{"compound": "Al₃PdSr₂", "space_group": "No. 194", "method": "ML-r2SCAN", "energy of formation [eV/atom]": -0.47}
{"compound": "ScAuSn", "space_group": "F-43m", "system": "Rh on Sn's site, in the growth that favours it most", "method": "ML-r2SCAN with HSE06 band edges", "remark": "further charges may be stable", "formation energy with Fermi level in mid gap [eV]": 2.50}
{"compound": "Sr5PdAg2", "space_group": "Pbam", "method": "ML-r2SCAN", "energy of formation [eV/atom]": -0.29}
{"compound": "AsInN₄Zn₂", "space_group": "No. 31", "method": "ML-HSE06", "predicted band gap [eV]": 2.20}